{"formula": "trigonal Au2BaO6", "sg": "P-31m", "case": "(10-11) surface plane", "xc": "ML-DFT-r2SCAN", "E_surf [J/m²]": 0.8}